A fitted model's guesses for known or invented materials.

When FeCrC$_2$ (space group P6$_3$/mmc, hexagonal) is calculated with ML-HSE, the predicted VBM–CBM gap is 0.00 eV. We ran ML-HSE on Si$_2$ON$_2$ (space group Imm2, orthorhombic) and found that its predicted VBM–CBM gap is 6.48 eV. We ran ML-HSE on Cs$_2$K$_4$Li$_6$U$_3$Se$_{10}$S$_5$ (space group P$\bar{1}$, triclinic) and found that its predicted VBM–CBM gap is 1.70 eV. When InO (space group P6$_3$/m, hexagonal) is calculated with ML-HSE, the predicted VBM–CBM gap is 1.73 eV. We ran ML-HSE on Zn$_3$InAlS$_6$ (space group R3m, rhombohedral) and found that its predicted VBM–CBM gap is 2.37 eV. We ran ML-HSE on C11H11BrCl2O2 (space group P21) and found that its predicted VBM–CBM gap is 4.63 eV. We ran ML-HSE on Ba$_3$Zr$_2$O$_6$ (space group I4/mmm, tetragonal) and found that its predicted VBM–CBM gap is 0.00 eV. We ran ML-HSE on CsH$_{10}$C$_8$N$_7$O$_7$ (space group C2, monoclinic) and found that its predicted VBM–CBM gap is 4.22 eV. We ran ML-G0W0 with spin-orbit coupling on LiAlGeSnN$_4$ (space group I$\bar{4}$, tetragonal) and found that its predicted VBM–CBM gap is 3.56 eV. We ran ML-HSE on Al$_9$As$_8$N (space group P1, triclinic) and found that its predicted VBM–CBM gap is 1.64 eV. We ran ML-HSE on Rb$_4$La$_2$BiSbF$_{16}$ (space group P1, triclinic) and found that its predicted VBM–CBM gap is 5.86 eV. We ran ML-HSE on ScTi2AlNiO6 (space group C2/m) and found that its predicted VBM–CBM gap is 1.16 eV.